Properties predicted by machine learning.

According to ML-r2SCAN+rVV10, tetragonal CuGaS$_2$(110) with a rhombohedral NaHF$_2$(01$\bar{1}$2) overlayer (remark: this method failed a lab check) has an interface separation energy of 0.38 J m⁻².